Learned estimates of DFT results (not calculations)

## Mg$_{0.625}$Cd$_{0.375}$Te–ZnTe heterointerface on a (110) CdTe substrate
ML-HSE06 + spin-orbit coupling results
remark: this method failed a lab check
electron barrier from the first layer into the second: -0.32 eV

## As-Se-In-Ge glass (31 at.% Se, 16 at.% In and 11 at.% Ge, balance As)
ML-r2SCAN+rVV10 results
remark: a learned potential made the glass
density: 5.14 g/cm³

## K$_{0.5}$Ag$_{0.5}$Ta$_{0.5}$Nb$_{0.5}$O$_{3}$–YInO$_{3}$ heterointerface on a (001) PrScO$_{3}$ substrate
an ML model of a dielectric-dependent hybrid + spin-orbit coupling results
remark: this method failed a lab check
electron barrier from the first layer into the second: 1.54 eV

## film of ScPt$_{3}$(110) on Si(110), fit 2
ML-r2SCAN+rVV10 with HSE06 band edges results
remark: this method failed a lab check
electron barrier: 0.69 eV

## Y3Sr2Rh9 (Immm)
ML-r²SCAN results
plasma frequency: 3.00 eV

## PtIn31S16Se32 (Cm)
ML-r2SCAN+rVV10 results
shear modulus: 10.2 GPa

## Cu2RuO5 (P1)
ML-r²SCAN results
formation energy: -0.78 eV per atom

## Hf2CuAu3 (P4mm)
ML-r²SCAN results
bulk modulus: 164 GPa

## amorphous Si57Co39Y4 oxynitride with 36% N
ML-r²SCAN results
remark: a learned potential made the glass
static dielectric constant: 9.0

## strontium copper chloride (Sr$_{2}$CuCl$_{6}$) (P2$_{1}$/c)
ML-r2SCAN+U+rVV10 results
hole mass: 11.4 m_e

## β-Ga$_{1.75}$In$_{0.25}$O$_{3}$–β-Al$_{0.25}$In$_{0.25}$Ga$_{1.5}$O$_{3}$ heterointerface on a (−201) β-Al$_{1.25}$In$_{0.25}$Ga$_{0.5}$O$_{3}$ substrate
an ML model of a dielectric-dependent hybrid + spin-orbit coupling results
remark: this method failed a lab check
electron barrier from the first layer into the second: 0.16 eV

## beta-calcium tetraborate
an ML model of an optimally tuned hybrid with spin-orbit coupling results
predicted band gap: 10.64 eV

## Zn3AlAs3 (I-4m2)
ML-r2SCAN+rVV10 results
bulk modulus: 72 GPa

## Cmcm SnSe(010) on Ia-3d Y3Al5O12(100)
ML-r2SCAN+rVV10 results
remark: this method failed a lab check
work of separation: 0.85 J/m²

## Fe3(PO4)(OH)6·3H2O (Cmc21)
ML-r2SCAN+U results
hole mass: 8.4 m_e

## SiYHfLaON glass (20.8 at.% Si, 9.7 at.% Y, 4.5 at.% Hf, 2.2 at.% La, 51.5 at.% O and 11.3 at.% N)
ML-r2SCAN+rVV10 results
remark: a learned potential made the glass
formation energy: -2.98 eV/atom

## praseodymium gallium copper fluoride (PrGa$_{2}$CuF$_{12}$) (Imm2)
ML-r²SCAN results
bulk modulus: 65 GPa

## cesium indium lead oxide (Cs$_{6}$In$_{12}$PbO$_{22}$) (C2), (10-2) facet
ML-r2SCAN+rVV10 results
ionization potential: 4.21 eV

## YPd$_{3}$Pt$_{2}$ intermetallic (R-3m), Va$_{Y}$ migration, path: the easiest
ML-r2SCAN on a learned potential's paths results
migration barrier: 2.45 eV

## Sb(0001) on Sr-ended SrZrO3(101) (orthorhombic perovskite structure)
ML-r2SCAN+rVV10 with HSE06 band edges results
electron barrier: 3.15 eV

## Rb$_{4}$Sc$_{2}$(P$_{2}$Te$_{6}$)$_{3}$ (P-1)
ML-HSE06 results
predicted band gap: 1.37 eV

## SrF$_{2}$(111) covered by TiN(001)
ML-r2SCAN+rVV10 with HSE06 band edges results
electron barrier: 1.77 eV

## iron palladium silicide (Fe$_{2}$PdSi) (F-43m)
ML-r²SCAN results
shear modulus: 51 GPa

## HoTm3Fe6Si10 (P63/mcm)
ML-r²SCAN results
remark: 4f levels left out
predicted band gap: 0.00 eV